Estimated by a model fitted to DFT

* germanium, N_i-O_i complex: estimated HSE06 binding energy (positive if they attract) (between neutral defects) 1.01 eV
* quartz (SiO2) in P3221, K_i defect and Re at a site normally held by Si on neighbouring sites: ML-predicted HSE06 binding energy (positive if they attract) (Re_Si(0) + K_i(+1) → Re_Si–K_i(+1)) 0.38 eV
* wurtzite GaN, Ba substituting for Ga next to a Na interstitial: ML-HSE06 binding energy at E_F = the valence band's top -0.19 eV
* 4H-silicon carbide, Si-site Be adjacent to Si-site vanadium: ML-estimated HSE06 pair binding energy (neutral defects, energy cost of separating the pair) 1.45 eV
* silicon, P-on-Si substitution adjacent to an interstitial Li atom: ML-HSE06 binding energy of the pair in charge state +2 -0.55 eV
* HfO2 in Pca21, Lu occupying one Hf site with the Sr_Hf substitutional defect as its nearest neighbour: ML-predicted HSE06 neutral binding energy 0.54 eV
* 2H-MoS2, Mo vacancy in the first coordination shell of In on the Mo sublattice: estimated HSE06 binding energy with pair and constituents neutral 1.02 eV
* α-Al2O3 in R-3c, 1NN complex of one In atom in place of a host Al atom with substitutional N on the O site: ML-predicted HSE06 binding energy of the +4 complex 0.35 eV
* zinc-blende ZnS, Ba_Zn-Cl_S complex: ML-predicted HSE06 binding energy (positive if they attract) (between neutral defects) 0.28 eV
* cubic BAs in F-43m, F-on-As substitution immediately neighbouring a single Cr interstitial: surrogate HSE06 binding energy, neutral complex from neutral partners 1.81 eV
* zinc-blende GaAs, Mn_Ga-N_As pair: estimated HSE06 pair binding energy (Mn_Ga(0) + N_As(0) → Mn_Ga–N_As(0)) 0.37 eV
* bulk hexagonal BN, Cr_i defect adjacent to Cl on the N sublattice: estimated HSE06 binding energy (attraction positive) for Cl_N(0) + Cr_i(+1) → Cl_N–Cr_i(+1) 2.11 eV
* anatase TiO2, Na on Ti's site next to Si on Ti's site: ML-HSE06 neutral complex dissociation energy 0.09 eV
* cubic diamond (C), Be_C-Sb_C pair: ML-estimated HSE06 fixed-charge binding energy (q = +1) 4.53 eV
* monoclinic ZrO2, complex of Si in place of one Zr atom and an extra, interstitial C atom: ML-predicted HSE06 binding energy (positive if they attract) (between neutral defects) 1.95 eV
* InGaZnO4 in P2/m, first-neighbour pair formed by one Fe atom in place of a host In atom and the Si_In substitutional defect, an ordered alloy: surrogate HSE06 charge-conserving binding energy for Fe_In(+1) + Si_In(+1) → Fe_In–Si_In(+2) -0.07 eV
* zinc-blende SiGe in F-43m, In_Si substitutional defect as a nearest neighbour of the Sc_Ge substitutional defect, an ordered alloy: ML-HSE06 binding energy (positive if they attract) (In_Si(-1) + Sc_Ge(-1) + h⁺ → In_Si–Sc_Ge(-1)) 0 eV
* Hf0.5Zr0.5O2 in hafnia's polar orthorhombic form, with Hf and Zr in alternate (001) planes, As replacing an O atom next to Ge in place of one Hf atom: ML-estimated HSE06 binding energy (positive if they attract) (As_O(+5) + Ge_Hf(0) → As_O–Ge_Hf(+5)) 2 eV
* In0.5Ga0.5As, with In and Ga in alternate (001) planes (the real alloy is mostly random), Sc_In-Li_i complex: estimated HSE06 binding energy (attraction positive) for Sc_In(0) + Li_i(+1) → Sc_In–Li_i(+1) 0 eV
* wurtzite AlN, Mn_Al-Cr_i complex: ML-HSE06 binding energy (attraction positive) for Mn_Al(0) + Cr_i(+1) → Mn_Al–Cr_i(+1) 1.58 eV
* β-Si3N4, complex of a single Si atom replacing N and Y at a site normally held by Si at nearest-neighbour separation: ML-HSE06 binding energy (positive if they attract) (Si_N(-1) + Y_Si(-1) → Si_N–Y_Si(-2)) -0.69 eV
* β-Ga2O3, Na on the Ga sublattice directly beside one Zn atom in place of a host Ga atom: ML-estimated HSE06 binding energy (positive if they attract) (Fermi level at mid-gap) -0.75 eV
* HfSiO4 in I41/amd, complex of one P atom in place of a host Si atom and one Lu atom in place of a host Si atom at nearest-neighbour separation: surrogate HSE06 binding energy (positive if they attract) (Lu_Si(-1) + P_Si(+1) → Lu_Si–P_Si(0)) 0.46 eV